Surrogate-model predictions (not calculations).

We ran ML-r2SCAN+rVV10 with HSE06 band edges on Fm-3m PbSe(110) on P63/m Si3N4(11-20) and found that its valence offset (film less substrate) is 1.8 eV. We ran ML-r2SCAN+rVV10 with HSE06 band edges on the tetragonal MnF2 (110)/orthorhombic Si2CN4 (100) heterojunction and found that its valence offset (film less substrate) is 0.4 eV. When P-3m1 Sm2O2S(01-11) on P63mc GaN(10-10) is calculated with ML-r2SCAN+rVV10 with HSE06 band edges (remark: 4f levels left out), the valence offset (film less substrate) is -0.2 eV. We ran ML-r2SCAN+rVV10 with HSE06 band edges on Fd-3m Mg2GeO4(110) on I4/mmm Ba2SnO4(001) and found that its valence offset (film less substrate) is -1.7 eV. We ran ML-r2SCAN+rVV10 with HSE06 band edges on P212121 Ag2GeO3(011) on R-3c AlF3(10-14) and found that its valence offset (film less substrate) is 4.9 eV. When R-3m MgAl2Se4(0001) on Fd-3m Si(100), fit 2 is calculated with ML-r2SCAN+rVV10 with HSE06 band edges, the valence offset (film less substrate) is -0.5 eV. We ran ML-r2SCAN+rVV10 with HSE06 band edges on the orthorhombic AlInN2 (100) [wurtzite (11-20)]/tetragonal BaO2 (001) heterojunction and found that its valence offset (film less substrate) is 1.1 eV. We ran ML-r2SCAN+rVV10 with HSE06 band edges on the monoclinic Y2SiO5 (11-1)/Ta3As5 (001) (Cmcm) heterojunction and found that its valence offset (film less substrate) is -3.5 eV. We ran ML-r2SCAN+rVV10 with HSE06 band edges on Fm-3m KCl(100) on Pbca PdSe2(001) and found that its valence offset (film less substrate) is -2.4 eV. When the orthorhombic PdP2O6 (010)/rhombohedral InBO3 (10-14) heterojunction is calculated with ML-r2SCAN+rVV10 with HSE06 band edges, the valence offset (film less substrate) is -0.5 eV. We ran ML-r2SCAN+rVV10 with HSE06 band edges on the tetragonal MgF2 (110)/trigonal Ba5Ta4O15 (0001) heterojunction and found that its valence offset (film less substrate) is -5.0 eV. When the cubic CoO (100)/cubic C (100) heterojunction is calculated with ML-r2SCAN+rVV10 with HSE06 band edges, the valence offset (film less substrate) is -0.3 eV.